{"formula": "amorphous (SiO2)0.684(Al2O3)0.151(La2O3)0.086(Y2O3)0.079", "xc": "ML-DFT (r2SCAN)", "remark": "a learned potential made the glass", "formation energy [eV per atom]": -3.19}
{"formula": "Ba6La3ScSe2O10", "sg": "#123", "xc": "ML-DFT (r2SCAN)", "effective mass of holes [m₀]": 1.26}
{"formula": "CuCdZnTe3", "sg": "Cm", "case": "neutral Te vacancy, Te-rich", "xc": "ML-r²SCAN+rVV10", "formation energy E_f [eV]": 1.70}
{"formula": "Li2BeSiSe4", "sg": "I-4", "case": "(103) surface, from the bulk band edges", "xc": "ML-hybrid DFT (HSE06)", "VBM depth below vacuum [eV]": 6.75}
{"formula": "RbMgBr3", "sg": "Pnma", "case": "(001) surface, from the bulk band edges", "xc": "ML-hybrid DFT (HSE06)", "VBM depth below vacuum [eV]": 7.47}
{"formula": "ordered Ta0.5Nb2.5Se4", "sg": "#6", "xc": "ML-DFT (r2SCAN)", "incompressibility [GPa]": 83}
{"formula": "AlSbI", "sg": "#62", "xc": "ML-hybrid DFT (HSE06)", "predicted bandgap [eV]": 2.14}
{"formula": "MoPt7", "sg": "#139", "xc": "ML-DFT (r2SCAN)", "incompressibility [GPa]": 272}
{"formula": "Sr24CoPu7O48", "sg": "#2", "xc": "ML-DFT (r2SCAN)", "predicted bandgap [eV]": 0.80}
{"formula": "In0.375Al0.4375Ga0.1875As/AlxGa1−xAs (x = 0.875), coherently strained to (001)-oriented InAs", "xc": "ML-HSE06 with spin–orbit coupling", "remark": "this method failed a lab check", "conduction band offset (Al0.875Ga0.125As relative to In0.375Al0.4375Ga0.1875As) [eV]": 0.27}
{"formula": "Ca3NF3", "sg": "Pm-3m", "case": "at 300 K", "xc": "ML-DFT (r2SCAN)", "isotopically pure lattice thermal conductivity [W/m·K]": 10.4}
{"formula": "Th10Bi7", "sg": "#162", "xc": "ML-r²SCAN+rVV10", "incompressibility [GPa]": 77}